Rough figures, taken from calculations and perturbed at random

## wurtzite zinc(II) oxide, Mg–Ag defect pair (MgZn–AgZn)
approximate HSE06 results
donor level (+/0) below Ec: 2.36 eV

## diamond cubic silicon in Fd-3m, #227, substitutional Zn atom (ZnSi)
approximate HSE06 results
acceptor level (0/−) below Ec: 1.28 eV

## HZO in Pc, #7, Y–N defect pair (YZr–NO), ordered alloy
approximate HSE06 results
transition level (0/2−) below Ec: 3.24 eV

## wurtzite aluminum nitride in P63mc, #186, N self-interstitial (N(i))
approximate HSE06 results
triple donor level (3+/2+) below Ec: 5 eV

## alpha-aluminium oxide, Ti–Si defect pair (TiAl–SiAl)
approximate HSE06 results
triple acceptor level (2−/3−) below Ec: -0.41 eV

## calcium fluoride in Fm-3m, #225, Y–Y defect pair (YCa–YCa)
approximate HSE06 results
remark: the host may rearrange around Y_Ca–Y_Ca(0); the host may rearrange around Y_Ca–Y_Ca(-1)
acceptor level (0/−) below Ec: 1.33 eV

## α-quartz silicon dioxide in P3221, #154, H–S defect pair (H(i)–S(O))
approximate HSE06 results
remark: the host may rearrange around S_O–H_i(+2)
double donor level (2+/+) below Ec: 7.78 eV

## monoclinic gallia, Li–In defect pair (LiGa–InGa)
approximate HSE06 results
remark: the host may rearrange around In_Ga–Li_Ga(+1)
donor level (+/0) below Ec: 3.41 eV

## 4H-SiC in P63mc, S on C's site next to a vacancy of Si
approximate HSE06 results
remark: S_C–v_Si can rearrange into a lower defect
donor level (+/0) below Ec: 2 eV

## c-indium sesquioxide, O–O defect pair (O(i)–O(i))
approximate HSE06 results
donor level (+/0) below Ec: 1.79 eV

## ferroelectric orthorhombic hafnium dioxide, Mg–Al defect pair (MgHf–AlHf)
approximate HSE06 results
remark: the host may rearrange around Al_Hf–Mg_Hf(0); the host may rearrange around Al_Hf–Mg_Hf(-1)
acceptor level (0/−) below Ec: 5.24 eV

## rhombohedral lanthanum aluminum oxide, vacancy–Si defect pair (VLa–SiAl)
approximate HSE06 results
double acceptor level (−/2−) below Ec: 5.01 eV

## molybdenite (molybdenum(IV) sulfide) in P63/mmc, #194, P–O defect pair (PS–OS)
approximate HSE06 results
acceptor level (0/−) below Ec: 0.97 eV

## beta-Si3N4 in P63/m, Hf on Si's site next to Hf on Si's site
approximate HSE06 results
double acceptor level (−/2−) below Ec: 1.09 eV

## carbon in Fd-3m, #227, vacancy–O defect pair (VC–OC)
approximate HSE06 results
acceptor level (0/−) below Ec: 2.22 eV

## zinc-blende InP in F-43m, O on P's site next to a vacancy of P
approximate HSE06 results
remark: the host may rearrange around O_P–v_P(+2); the host may rearrange around O_P–v_P(0)
transition level (2+/0) below Ec: 0.38 eV